{"formula": "non-crystalline Ge25Te57S18", "xc": "ML-r²SCAN+rVV10", "remark": "a learned potential made the glass", "Young's modulus E [GPa]": 19.6}
{"formula": "non-crystalline Ni9Si50N18H23 (density 2.569 g/cm³)", "xc": "ML-r²SCAN+rVV10", "remark": "a learned potential made the glass", "Young's modulus E [GPa]": 137}
{"formula": "non-crystalline Te0.56W0.38Al0.06O1.326N0.683", "xc": "ML-r²SCAN+rVV10", "remark": "a learned potential made the glass", "Young's modulus E [GPa]": 55}
{"formula": "non-crystalline Al41N28H31 (density 2.553 g/cm³)", "xc": "ML-r²SCAN+rVV10", "remark": "a learned potential made the glass", "Young's modulus E [GPa]": 238}
{"formula": "non-crystalline Al0.67P0.33O0.629N0.801", "xc": "ML-r²SCAN+rVV10", "remark": "a learned potential made the glass", "Young's modulus E [GPa]": 188}
{"formula": "non-crystalline Ge23Sb3Se11S63", "xc": "ML-r²SCAN+rVV10", "remark": "a learned potential made the glass", "Young's modulus E [GPa]": 12.8}
{"formula": "amorphous Ni86Nb14 oxide", "xc": "ML-r²SCAN+rVV10", "remark": "a learned potential made the glass", "Young's modulus E [GPa]": 103}
{"formula": "non-crystalline In58Te42", "xc": "ML-r²SCAN+rVV10", "remark": "a learned potential made the glass", "Young's modulus E [GPa]": 31.8}
{"formula": "non-crystalline (SiO2)0.824(P2O5)0.1(Al2O3)0.076", "xc": "ML-r²SCAN+rVV10", "remark": "a learned potential made the glass", "Young's modulus E [GPa]": 65}
{"formula": "non-crystalline Ga12Ag4Se84", "xc": "ML-r²SCAN+rVV10", "remark": "a learned potential made the glass", "Young's modulus E [GPa]": 18.2}
{"formula": "non-crystalline (P2O5)0.515(BaO)0.485", "xc": "ML-r²SCAN+rVV10", "remark": "a learned potential made the glass", "Young's modulus E [GPa]": 39.6}
{"formula": "amorphous Si39P37Ge24 oxide", "xc": "ML-r²SCAN+rVV10", "remark": "a learned potential made the glass", "Young's modulus E [GPa]": 57}
{"formula": "non-crystalline (B2O3)0.508(SiO2)0.413(La2O3)0.079", "xc": "ML-r²SCAN+rVV10", "remark": "a learned potential made the glass", "Young's modulus E [GPa]": 42.2}
{"formula": "amorphous Zr75Pb18Si7 oxide", "xc": "ML-r²SCAN+rVV10", "remark": "a learned potential made the glass", "Young's modulus E [GPa]": 101}
{"formula": "amorphous W59Ge30Ta11 oxide", "xc": "ML-r²SCAN+rVV10", "remark": "a learned potential made the glass", "Young's modulus E [GPa]": 41.4}
{"formula": "amorphous As50Ge10Sb11Te29", "xc": "ML-r²SCAN+rVV10", "remark": "a learned potential made the glass", "Young's modulus E [GPa]": 25.8}